Surrogate-model predictions for materials that may not exist:

Calculations on an YScGa6CuRh3(001) slab (C2/m, #12) with ML-r2SCAN meta-GGA yield a surface energy of 1.29 J/m². With ML-r2SCAN meta-GGA, we obtain for a Hf3MoB4(001) slab (Pm, #6) a surface energy of 2.89 J/m². Calculations on a Sr16Ni13H48(331) slab (Fm-3m, #225) with ML-r2SCAN meta-GGA yield a surface energy of 0.81 J/m². Calculations on a Ca3SmAu2As4(10-17) slab (R-3m, #166) with ML-r2SCAN meta-GGA yield a surface energy of 0.72 J/m². With ML-r2SCAN meta-GGA, we obtain for the (010) surface of Y2Ge (Ima2) a surface energy of 1.09 J/m². With ML-r2SCAN meta-GGA, we obtain for a V2Co6B(110) slab (Fm-3m, #225) a surface energy of 2.89 J/m². With ML-r²SCAN+rVV10, we obtain for an Y2Mg3B4(30-2) slab (P21/c, #14) a surface energy of 1.26 J/m². With ML-r2SCAN meta-GGA, we obtain for a Mn2Ni4Te3S3(112) slab (P-1, #2) a surface energy of 0.38 J/m².